Output of a DFT surrogate for possibly hypothetical materials (not calculations).

[ML-r²SCAN] monoclinic YMn₆Al₃Ge₈ (C2/m), neutral V_Al, Al-rich: ΔE_f = 1.49 eV
[ML-r²SCAN] inverse spinel CuGa₂O₄ (P4₁22), neutral V_O, O-rich: ΔE_f = 3.89 eV
[ML-r²SCAN] cubic Re₃Al₂O (P4₁32), neutral V_Al, Al-rich: ΔE_f = 2.25 eV
[ML-r²SCAN+U] HgAl2O4 (Pmmn), neutral O vacancy, O-rich: ΔE_f = 3.40 eV
[ML-r²SCAN+U] orthorhombic Ni₂O(PO₄) (Pnma), neutral V_O, O-rich: ΔE_f = 1.37 eV
[ML-r²SCAN] tetragonal Hg₂AuAlS₄ (I4̄2m), neutral V_Hg, Hg-rich: ΔE_f = 1.27 eV
[ML-r²SCAN] orthorhombic Tc₂Co₃Al (Cmmm), neutral V_Tc, Tc-rich: ΔE_f = 1.60 eV
[ML-r²SCAN+U] Cs8Fe8SnGe15O48 (P1), neutral O vacancy, O-rich: ΔE_f = 2.31 eV
[ML-r²SCAN] cubic Ir₇Ga (Im3̄m), neutral V_Ir, Ir-rich: ΔE_f = 1.14 eV
[ML-r²SCAN] orthorhombic Sr₃Ag₄Ga₄ (Immm), neutral V_Sr, Sr-rich: ΔE_f = 2.88 eV
[ML-r²SCAN] hexagonal CoP (P6̄2m), neutral V_P, P-rich: ΔE_f = 1.40 eV
[ML-r²SCAN+rVV10] orthorhombic Rb₂TaNiS₄ (Fddd), neutral V_Ni, Ni-rich: ΔE_f = 1.33 eV
[ML-r²SCAN+rVV10] triclinic C₁₁H₁₉ClN₂Pd (P1̄), neutral V_H, H-rich: ΔE_f = 1.61 eV
[ML-r²SCAN] CaZr4N6 (C2/m), neutral N vacancy, N-rich: ΔE_f = 2.92 eV
[ML-r²SCAN+U] monoclinic Ca₃LaTaV₂WO₁₂ (P2₁), neutral Vac_O, O-rich: ΔE_f = 6.08 eV
[ML-r²SCAN] CaSiN2 (I-42d), neutral N vacancy, N-rich: ΔE_f = 5.11 eV
[ML-r²SCAN] monoclinic Sc₃Au₇Hg₄ (C2/m), neutral V_Sc, Sc-rich: ΔE_f = 2.59 eV
[ML-r²SCAN] tetragonal HfVPd₆ (P4/mmm), neutral Vac_Pd, Pd-rich: ΔE_f = 1.94 eV
[ML-r²SCAN] Ni8Pd7TaO24 (R3), neutral O vacancy, O-rich: ΔE_f = 1.94 eV
[ML-r²SCAN] Pt2VAl (I4/mmm), neutral Al vacancy, Al-rich: ΔE_f = 2.57 eV
[ML-r²SCAN] Bi4Mn6O19 (I23), neutral O vacancy, O-rich: ΔE_f = 0.33 eV
[ML-r²SCAN] LiAlS2 (I-42d), neutral S vacancy, S-rich: ΔE_f = 4.30 eV
[ML-r²SCAN+U] rhombohedral KLu(SO₄)₂ (R3̄), neutral V_Lu, Lu-rich: ΔE_f = 15.70 eV
[ML-r²SCAN] monoclinic C₄H₆O₄ (P2₁/c), neutral V_O, O-rich: ΔE_f = 3.03 eV
[ML-r²SCAN+rVV10] triclinic C₂H₆ClN₅O₄ (P1̄), neutral V_O, O-rich: ΔE_f = 0.93 eV
[ML-r²SCAN] orthorhombic YTa₃Ge₄Ir₁₆ (Ibam), neutral V_Ir, Ir-rich: ΔE_f = 0.78 eV
[ML-r²SCAN] Ca2SbO3N (Pnma), neutral N vacancy, N-rich: ΔE_f = 1.82 eV
[ML-r²SCAN] Pu(IO3)4 (P42/n), neutral O vacancy, O-rich: ΔE_f = 1.29 eV
[ML-r²SCAN] tetragonal KBaSbO₄ (I4mm), neutral V_K, K-rich: ΔE_f = 4.79 eV
[ML-r²SCAN] tetragonal BaY₂Ge₂ (I4/mmm), neutral V_Ba, Ba-rich: ΔE_f = 2.69 eV
[ML-r²SCAN+rVV10] orthorhombic Ba₅B₄ (Cmce), neutral V_B, B-rich: ΔE_f = 1.69 eV
[ML-r²SCAN] orthorhombic Fe₂Si₃ (Pbcn), neutral V_Fe, Fe-rich: ΔE_f = 2.74 eV